# Predictions of a model fitted to DFT (not first-principles results)

When Ir2 Pd3 Ti3 (P-62m) is calculated with ML-r2SCAN, the predicted band gap is 0.00 eV.